Estimated by a model fitted to DFT

{"formula": "film of trigonal silicon nitride (10-10) on monoclinic lanthanum tantalate (001)", "xc": "ML-predicted r2SCAN+rVV10", "work of separation (WoS) [J/m²]": 2.9}
{"formula": "film of WC-type molybdenum phosphide (0001) on rhombohedral cesium dichloroiodide (10-11)", "xc": "ML-predicted r2SCAN+rVV10", "remark": "this method failed a lab check: work of separation", "work of separation (WoS) [J/m²]": 2.3}
{"formula": "Pm-3m VRh3(100) on Pm-3n Nb3Pt(110)", "xc": "ML-predicted r2SCAN+rVV10", "work of separation (WoS) [J/m²]": 4.9}
{"formula": "film of orthorhombic LaRh(010) on monoclinic niobium ditelluride (10-1)", "xc": "ML-predicted r2SCAN+rVV10", "work of separation (WoS) [J/m²]": 1.08}
{"formula": "P6222 NbGe2(0001) on Im-3m W(110)", "xc": "ML-predicted r2SCAN+rVV10", "work of separation (WoS) [J/m²]": 4.47}
{"formula": "Fd-3m LiGa(100) on P63/mmc Ti(10-10)", "xc": "ML-predicted r2SCAN+rVV10", "work of separation (WoS) [J/m²]": 2.77}
{"formula": "I-4 ZnGa2Se4(001) on I-42d CaGeN2(001)", "xc": "ML-predicted r2SCAN+rVV10", "work of separation (WoS) [J/m²]": 1.66}
{"formula": "film of cubic yttrium antimonide (100) on cubic potassium chloride (110)", "xc": "ML-predicted r2SCAN+rVV10", "remark": "this method failed a lab check: work of separation", "work of separation (WoS) [J/m²]": 0.39}
{"formula": "Pm-3m HoHg(100) on Fm-3m Rh(111)", "xc": "ML-predicted r2SCAN+rVV10", "work of separation (WoS) [J/m²]": 4.38}
{"formula": "I4/mmm In(110) on P-43m Cu3TaS4(100)", "xc": "ML-predicted r2SCAN+rVV10", "remark": "this method failed a lab check: work of separation", "work of separation (WoS) [J/m²]": 0.84}
{"formula": "film of hexagonal dihafnium sulfide (0001) on tetragonal tungsten disilicide (110)", "xc": "ML-predicted r2SCAN+rVV10", "work of separation (WoS) [J/m²]": 4.38}
{"formula": "film of cubic cesium lead fluoride (110) on tetragonal copper indium diselenide (110)", "xc": "ML-predicted r2SCAN+rVV10", "work of separation (WoS) [J/m²]": 0.56}
{"formula": "CuPd(110) on ZnTiO3(10−14) (ilmenite structure)", "xc": "ML-predicted r2SCAN+rVV10", "remark": "this method failed a lab check: a work of adhesion's change between two substrates", "interfacial cleavage energy [J/m²]": 1.18}
{"formula": "film of ZrSi2-type hafnium digermanide (010) on fcc silver(100)", "xc": "ML-predicted r2SCAN+rVV10", "work of separation (WoS) [J/m²]": 2.2}
{"formula": "Fm-3m Pt(110) on R-3m RbTmO2(10-14)", "xc": "ML-predicted r2SCAN+rVV10", "remark": "this method failed a lab check: work of separation", "work of separation (WoS) [J/m²]": 1.38}
{"formula": "film of orthorhombic gold(III) oxide (110) on tetragonal bismuth oxyselenide (103)", "xc": "ML-predicted r2SCAN+rVV10", "work of separation (WoS) [J/m²]": 2.23}
{"formula": "P63/mmc Tl(10-10) on P4/mmm TiAl(110)", "xc": "ML-predicted r2SCAN+rVV10", "work of separation (WoS) [J/m²]": 1.59}
{"formula": "Pm-3m ScPt(110) on I4/mcm Nb5Si3(110)", "xc": "ML-predicted r2SCAN+rVV10", "work of separation (WoS) [J/m²]": 3.12}
{"formula": "film of hexagonal tungsten mononitride (0001) on orthorhombic palladium monosilicide (101)", "xc": "ML-predicted r2SCAN+rVV10", "work of separation (WoS) [J/m²]": 4.08}
{"formula": "film of β-WP2(010) on cubic scandium trialuminide (100)", "xc": "ML-predicted r2SCAN+rVV10", "work of separation (WoS) [J/m²]": 2.17}
{"formula": "film of cubic LaMg(110) on AlB2-type yttrium disilicide (11-20)", "xc": "ML-predicted r2SCAN+rVV10", "work of separation (WoS) [J/m²]": 1.85}
{"formula": "ruthenium(0001) coating on Nb-terminated Nb2AlC(0001) (211 MAX type)", "xc": "ML-predicted r2SCAN+rVV10", "remark": "this method has passed no lab check, and failed one on pairs that react", "interfacial cleavage energy [J/m²]": 5.87}
{"formula": "film of rock-salt potassium fluoride (100) on tetragonal barium hydride iodide (001)", "xc": "ML-predicted r2SCAN+rVV10", "work of separation (WoS) [J/m²]": 0.14}
{"formula": "film of cubic YZn(110) on hexagonal magnesium diboride (10-11)", "xc": "ML-predicted r2SCAN+rVV10", "work of separation (WoS) [J/m²]": 2.55}